Neural-network predictions (not simulated directly).

[ML-HSE06] (01-18)-oriented ZnGaAsTe surface [R3m], from the bulk band edges: electron affinity = 4.08 eV